CsAgUSe3 (space group Cmcm) | ML-r2SCAN+rVV10 | formation energy from the elements: -1.30 eV atom⁻¹
ZrB2/N-terminated diamond(001) | ML-r2SCAN with HSE06 band edges (remark: this method failed a lab check) | n-type SBH: 3.44 eV
Na2AgP (space group Cmcm), (150) slab | an ML model of the study of adsorption in HSE06+D4 (starting from r2SCAN's structures) | adsorption energy E_ads of CO calculated using HSE06 with the D4 dispersion correction: -0.49 eV
Ta5SeS (space group I4mm) | ML-r2SCAN+D4 | compression modulus: 97 GPa
Cu2GaAlSe2S2 (space group C2), nitrogen on the selenium site | ML-HSE06 (remark: further charges may be stable) | acceptor level (0/-1) above Ev: 0.36 eV
FeGa3(001) (P42/mnm)/SiC2N4(100) (Pn-3m) stack | ML-r2SCAN+rVV10 with HSE06 band edges | VBO (FeGa3 relative to SiC2N4): 2.07 eV
melt-quenched amorphous Si0.83Ta0.17O1.27N0.54 | an ML model of a learned potential | mass density: 3.51 g cm⁻³
Li2HfW2Ag (space group P-6m2) | ML-PBEsol | compression modulus: 113 GPa